Rough figures, taken from calculations and perturbed at random.

For the silicon–fluorine complex (Si_Ge–F_O) in alpha-quartz GeO2, the metastable charge-state transition level (+1/0) referenced to the VBM expected from approximate r2SCAN is 3.53 eV.
Within approximate r2SCAN, the metastable charge-state transition level (0/−1) referenced to the VBM for the lanthanum–chlorine complex (La_Al–Cl_O) in alpha-Al2O3 (R-3c) (remark: Cl_O–La_Al(-1) has rearranged away from the named sites; the host may rearrange around Cl_O–La_Al(-1)) comes to about 6.6 eV.
Checked the approximate r2SCAN metastable charge-state transition level (+2/+1) referenced to the VBM for F on O's site next to interstitial H in monoclinic ZrO2 (P21/c) and got 3.5 eV.
The approximate HSE06 functional places the metastable charge-state transition level (−2/−3) referenced to the VBM for the vacancy–magnesium complex (V_Sc–Mg_Sc) in cubic Sc2O3 at 1.99 eV.
